Rough figures, taken from calculations and perturbed at random

At the approximate r²SCAN level, Ni migration by the vacancy mechanism in ZnTe (space group F-43m) (zinc-blende, on Zn's site, paired with a vacancy of Zn, charge -2, unpaired electrons: 2) shows an E$_{m}$ (3D) of 0.68 eV.
At the approximate r²SCAN level, diffusion of interstitial He in cubic AlAs (aluminium arsenide) (space group F-43m, No. 216) (zinc-blende, neutral charge state) shows an E$_{m}$ (3D) of 0.76 eV.
At the approximate HSE level, a complex of N on the O site and N on the O site in orthorhombic Si$_{2}$N$_{2}$O (disilicon dinitride oxide) (space group Cmc2$_{1}$, No. 36) shows an E$_{b}$ (neutral defects, energy released on pairing) of 0.6 eV.
According to approximate HSE, a complex of H in an interstitial position and a substitutional C dopant in diamond cubic elemental silicon (space group Fd-3m, No. 227) has an E$_{b}$ ((C$_\text{Si}$-H$_\text{i}$)$^{•}$ from C$_\text{Si}^{×}$ + H$_\text{i}^{•}$, energy released on pairing) of 0.53 eV.
According to approximate HSE, a complex of a N dopant on an O site and a Hf dopant on an Al site in rhombohedral perovskite lanthanum aluminium oxide has an E$_{b}$ ((Hf$_\text{Al}$-N$_\text{O}$)$^{••}$ from Hf$_\text{Al}^{•}$ + N$_\text{O}^{•}$, energy released on pairing) of -0.21 eV.
According to approximate r²SCAN, Ag-vacancy-assisted migration of Ag-site In in cubic Ag (metallic silver) (space group Fm-3m, No. 225) (fcc) has an E$_{m}$ (3D) of 0.61 eV.
At the approximate HSE level, a complex of a Zr dopant on a Hf site and a La dopant on a Hf site in m-hafnium(IV) oxide shows an E(0/+1) - E$_{VBM}$ of 0.1 eV.
According to approximate HSE, a complex of the Al vacancy and a C dopant on an Al site in corundum (aluminum(III) oxide) (remark: v_Al(+3) can rearrange into a lower defect; the host may rearrange around v_Al(+3); v_Al can rearrange into a lower defect) has an E$_{b}$ (E$_{F}$ at the VBM, energy released on pairing) of 0.18 eV.
According to approximate r²SCAN, diffusion of interstitial H in cubic Y$_{2}$O$_{3}$ (yttrium sesquioxide) (space group Ia-3, No. 206) (bixbyite, 1+ charge state) has an E$_{m}$ (3D) of 0.28 eV.
At the approximate HSE level, a complex of a native N interstitial and an Y dopant on an Al site in 2H-aluminium nitride shows an E$_{b}$ ((Y$_\text{Al}$-N$_\text{i}$)′ from Y$_\text{Al}^{×}$ + N$_\text{i}$′, energy released on pairing) of 0.65 eV.
At the approximate HSE level, a complex of the N vacancy and a C dopant on a Ga site in hexagonal gallium mononitride (remark: C_Ga–v_N can rearrange into a lower defect) shows an E$_{b}$ (E$_{F}$ at midgap, energy released on pairing) of 1.25 eV.
At the approximate HSE level, a complex of a Ti dopant on a Ga site and a C dopant on an O site in monoclinic gallium sesquioxide (remark: C_O–Ti_Ga(+6) has rearranged away from the named sites; C_O–Ti_Ga(+6) may not be converged; the host may rearrange around C_O–Ti_Ga(+5); C_O–Ti_Ga(+5) may not be converged; the host may rearrange around C_O–Ti_Ga(+6)) shows an E(+5/+6) - E$_{VBM}$ of 0.68 eV.